Surrogate-model predictions

At the ML-estimated r2SCAN+rVV10 level, R-3 Ba2BiSbO6(01-12) on Pnma CaSnO3(010) shows a work of separation of 1.07 J/m².
At the ML-estimated r2SCAN+rVV10 level, orthorhombic Cr3C2(101) on orthorhombic Sr2Sn(101) (remark: this method failed a lab check: work of separation) shows a work of separation of 2.15 J/m².
At the ML-estimated r2SCAN+rVV10 level, Pm-3n Mo3Ge(100) on Pm-3n Mo3Si(100) shows a work of separation of 5.14 J/m².
At the ML-estimated r2SCAN+rVV10 level, half-Heusler HoAuSn(110) on cubic RuSi(110) shows a work of separation of 3.11 J/m².
According to ML-estimated r2SCAN+rVV10, hexagonal Ti(10-10) on FeB-type ZrGe(001) has a work of separation of 3.21 J/m².
At the ML-estimated r2SCAN+rVV10 level, rhombohedral KLaS2(10-14) on tetragonal CdZnTe2(112) [zincblende (110)] shows a work of separation of 0.45 J/m².
According to ML-estimated r2SCAN+rVV10, hexagonal NbN(10-11) on orthorhombic Cu2SnTe3(121) has a work of separation of 2.3 J/m².
At the ML-estimated r2SCAN+rVV10 level, cubic LaCd(110) on AuCu3-type TmIn3(110) shows a work of separation of 1.88 J/m².
According to ML-estimated r2SCAN+rVV10, R-3c Fe2O3(10-11) on Cmc21 Si2N2O(110) has a work of separation of 2.42 J/m².
According to ML-estimated r2SCAN+rVV10, Pnma NiSi(111) on P6/mmm MgB2(10-10) has a work of separation of 3.69 J/m².
According to ML-estimated r2SCAN+rVV10, rhombohedral GaBO3(10-14) on orthorhombic Ca2Si(100) has a work of separation of 1.09 J/m².
At the ML-estimated r2SCAN+rVV10 level, cubic Mo3Si(111) on trigonal Pr2O2S(0001) (remark: this method failed a lab check: work of separation) shows a work of separation of 2.26 J/m².